monoclinic AcY2Li3S6 (space group C2/m, no. 12) was studied in ML-r2SCAN, where its electronic permittivity by r2SCAN equals 5.13.